# Estimates from a network trained on simulations for possibly hypothetical materials (not first-principles results)

[ML-HSE06 + SOC] GaN/In0.3125Ga0.6875N heterojunction grown on Al0.1875Ga0.8125N(0001): estimated Eg(GaN) = 3.3 eV
[ML-HSE06 + SOC] In0.0625Ga0.9375As0.75P0.25/Hg0.125Zn0.3125Mg0.5625Se heterojunction grown on InP(110): estimated Eg(In0.0625Ga0.9375As0.75P0.25) = 0.6 eV
[ML-HSE06 + SOC] GaAs0.3125Sb0.6875/AlSb heterojunction grown on InP(001): estimated Eg(GaAs0.3125Sb0.6875) = 0.6 eV
[ML-HSE06 + SOC] In0.9375Ga0.0625Sb/InSb on In0.8125Al0.1875Sb(001): estimated Eg(In0.9375Ga0.0625Sb) = 0.08 eV
[ML-HSE06 + SOC] GaAs0.5625Sb0.4375/GaAs0.5625P0.4375 heterojunction grown on GaAs(110): estimated Eg(GaAs0.5625Sb0.4375) = 0.7 eV
[ML-HSE06 + SOC] AlAs0.8125Sb0.1875/In0.125Ga0.875As0.875P0.125 on InP(001): estimated Eg(AlAs0.8125Sb0.1875) = 1.5 eV
[ML-HSE06 + SOC] In0.0625Ga0.9375P/AlP heterojunction grown on GaP(110): estimated Eg(In0.0625Ga0.9375P) = 2.2 eV
[ML-HSE06 + SOC] CdSe/Zn0.5625Cd0.3125Mg0.125Se heterojunction grown on InP(001): estimated Eg(CdSe) = 1.3 eV
[ML-HSE06 + SOC] Zn0.3125Cd0.25Mg0.4375S/In0.6875Al0.125Ga0.1875P heterojunction grown on GaSb(001): estimated Eg(Zn0.3125Cd0.25Mg0.4375S) = 2.2 eV
[ML-HSE06 + SOC] In0.6875Ga0.3125P/GaAs on InP(001): estimated Eg(In0.6875Ga0.3125P) = 1.3 eV
[ML-HSE06 + SOC] In0.5Al0.5As/In0.1875Al0.8125As heterojunction grown on GaAs(001): estimated Eg(In0.5Al0.5As) = 1.5 eV
[ML-HSE06 + SOC] In0.3125Al0.6875N/Al0.25Ga0.75N on GaN(0001): estimated Eg(In0.3125Al0.6875N) = 2.9 eV
[ML-HSE06 + SOC] Ge/In0.3125Ga0.6875As0.3125P0.6875 on Ge(110): estimated Eg(Ge) = 0.7 eV
[ML-HSE06 + SOC] Si0.21875Ge0.78125/Zn0.8125Mg0.1875S0.375Se0.625 heterojunction grown on Ge(110): estimated Eg(Si0.21875Ge0.78125) = 0.8 eV
[ML-HSE06 + SOC] Zn0.5Cd0.5Se/GaAs0.75Sb0.25 on InP(001): estimated Eg(Zn0.5Cd0.5Se) = 1.7 eV
[ML-HSE06 + SOC] In0.375Ga0.625As/AlAs0.3125Sb0.6875 heterojunction grown on In0.875Al0.125As(001): estimated Eg(In0.375Ga0.625As) = 0.33 eV